| compound | method | remark | n-type Schottky barrier [eV] |
|---|---|---|---|
| film of trinickel diselenide (11$\bar{2}$0) on zinc diselenide (100), lattice match 2 | ML-r2SCAN+rVV10 with HSE06 band edges | this method failed a lab check | 1.23 |